# Machine-learning estimates for known or invented materials

According to ML-r2SCAN+rVV10 with HSE06 band edges, Pd(001) on ZnWO4(010) (wolframite structure) has an electron barrier of 1.04 eV. According to ML-r2SCAN+rVV10 with HSE06 band edges, La(001) on an AlN(11−20) substrate has an electron barrier of 2.39 eV. At the ML-r2SCAN+rVV10 with HSE06 band edges level, CuAu(101) on a MgSiN$_2$(010) substrate shows an electron barrier of 3.20 eV. According to ML-r2SCAN+rVV10 with HSE06 band edges, Hf(0001) on a Li$_3$PO$_4$(010) substrate has an electron barrier of 3.13 eV. According to ML-r2SCAN+rVV10 with HSE06 band edges, Ta(110) on an YF$_3$(010) substrate has an electron barrier of 3.37 eV. At the ML-r2SCAN+rVV10 with HSE06 band edges level, Ir(001) on a Sc$_2$Si$_2$O$_7$(111) substrate shows an electron barrier of 2.72 eV. At the ML-r2SCAN+rVV10 with HSE06 band edges level, K(110) on a LiTaO$_3$(10−10) substrate shows an electron barrier of 0.27 eV. At the ML-r2SCAN+rVV10 with HSE06 band edges level, Zn(0001) on a quartz-type SiO$_2$(0001) substrate shows an electron barrier of 2.30 eV. At the ML-r2SCAN+rVV10 with HSE06 band edges level, TiAl(101) on a V$_2$O$_5$(001) substrate shows an electron barrier of 0.33 eV. At the ML-r2SCAN+rVV10 with HSE06 band edges level, CuAu(101) on Sr-ended SrZrO3(101) (orthorhombic perovskite structure) shows an electron barrier of 2.33 eV. According to ML-r2SCAN+rVV10 with HSE06 band edges, Cd(0001) on a HfSiO$_4$(100) substrate has an electron barrier of 2.04 eV. At the ML-r2SCAN+rVV10 with HSE06 band edges level, Fe(110) on an YF$_3$(001) substrate shows an electron barrier of 3.90 eV. At the ML-r2SCAN+rVV10 with HSE06 band edges level, CuZn(110) on a diamond-type C(110) substrate shows an electron barrier of 4.18 eV. According to ML-r2SCAN+rVV10 with HSE06 band edges, Pd(001) on a Mg-terminated KMgF$_3$(001) substrate has an electron barrier of 5.11 eV. According to ML-r2SCAN+rVV10 with HSE06 band edges, Rh(001) on a Ta$_2$O$_5$(100) substrate has an electron barrier of 1.36 eV. At the ML-r2SCAN+rVV10 with HSE06 band edges level, Au(111) on a Mg-terminated KMgF$_3$(001) substrate shows an electron barrier of 5.48 eV.